Machine-learning estimates, not calculations

P4/nmm BaHCl(101) on Fm-3m RbH(100) by surrogate r²SCAN+rVV10 => work of separation 0.27 J m-2
I41/amd HfSiO4(101) on R-3m CuRhO2(10-14) by surrogate r²SCAN+rVV10 => work of separation 0.87 J m-2
I41md TaP(001) on Pmmn RuB2(100) by surrogate r²SCAN+rVV10 => work of separation 4.63 J m-2
Be(0001) in contact with Sr-terminated SrMoO3(001) by surrogate r²SCAN+rVV10 (remark: this method has passed no lab check, and failed one on pairs that react) => work of separation 1.33 J m-2
trigonal BaMg2Sb2(10-11)/trigonal Er2O2Se(01-11) by surrogate r²SCAN+rVV10 => work of separation 0.66 J m-2
zinc-blende ZnTe(100)/cubic CsF(100) by surrogate r²SCAN+rVV10 => work of separation 0.52 J m-2
orthorhombic PdGe(011)/cubic HoTe(100) by surrogate r²SCAN+rVV10 => work of separation 1.49 J m-2
CuZn(110) on Si-ended Mo3Si(110) (A15 structure) by surrogate r²SCAN+rVV10 (remark: this method has passed no lab check, and failed one on pairs that react) => work of separation 2.7 J m-2
orthorhombic V2B3(010)/bcc Cr(111) by surrogate r²SCAN+rVV10 => work of separation 5.3 J m-2
bcc Nb(111)/hexagonal Sc5Si3(0001) by surrogate r²SCAN+rVV10 => work of separation 3.85 J m-2
hexagonal NbB2(11-20)/rhombohedral ZnSnF6(01-12) by surrogate r²SCAN+rVV10 (remark: this method failed a lab check: work of separation) => work of separation 0.74 J m-2
cubic Sc2O3(110)/rhombohedral AlF3(11-20) by surrogate r²SCAN+rVV10 => work of separation 1.63 J m-2
tetragonal TiAl3(101)/hexagonal Nb2GaC(0001) by surrogate r²SCAN+rVV10 => work of separation 3.95 J m-2
η′-Cu6Sn5(001)/hexagonal Li3P(0001) by surrogate r²SCAN+rVV10 (remark: this method failed a lab check: work of separation) => work of separation 1.22 J m-2
Pd(111) on Sr-ended SrHfO3(010) (orthorhombic perovskite structure) by surrogate r²SCAN+rVV10 (remark: this method failed a lab check: a work of adhesion's change between two substrates) => work of separation 1.18 J m-2
R-3m KLaS2(10-14) on I4/mmm Pr2O2Te(103) by surrogate r²SCAN+rVV10 => work of separation 0.87 J m-2